Surrogate-model predictions for materials that may not exist

Within ML-DFT-r2SCAN, ErAuIn (F-43m, cubic) is found to have a lattice vibrational free energy at 50 K of 16.6 meV atom⁻¹. Within ML-r2SCAN+rVV10, Gd2Ti2O7(110) covered by SiTe2(0001) is found to have a minimum interfacial distance of 3.14 Å. ZrNiIr2Ru2PtW (P2_1/m, monoclinic) was studied in ML-DFT-r2SCAN, where its imaginary part of the dielectric constant due to interband transitions at 2 eV equals 34.0. Be3Ag6P2O11 (P21/c) was studied in ML-r2SCAN shifted to the HSE06 gap, where its η_max of an ideal 0.5 μm thick solar cell (direct transitions only) equals 3.0 %.